Machine-learning estimates, not calculations

tetragonal Nb5Si3(110) on top of hexagonal AgCoO2(0001); ML-predicted r²SCAN+rVV10 (remark: this method failed a lab check: work of separation); work of separation W_sep: 2.97 J m⁻²
tetragonal Ti5Te4(100) on top of orthorhombic Sr3GeO(100); ML-predicted r²SCAN+rVV10 (remark: this method failed a lab check: work of separation); work of separation W_sep: 0.75 J m⁻²